Estimates, from a fitted model

A: LiSr2GaSe4 has an ML-estimated phonon thermal conductivity of 1.21 W m⁻¹ K⁻¹.
Subject: Sr2CuTe0.94W0.06O6 ML-estimated Debye temperature Θ_D
Hi, the value is 430 K.
BaGe2.1P0.9, ML-estimated Debye temperature: 220 K (RT)
The ML-estimated thermal conductivity of Cs2MoO3 has a value of 4.0 W/(m K).
Mg(NdO2)2    ML-estimated ε_∞    4.15
# room-temperature ML-estimated thermal conductivity for CaCl1.98N0.02O4
value = '1.38 W/(m K)'
ML-estimated highest optical phonon frequency of LiBr0.29Cl0.71 is 228 cm⁻¹ at RT.
RT ML-estimated Debye temperature Θ_D of Ta2Nb1.55Si2.45: 430 kelvins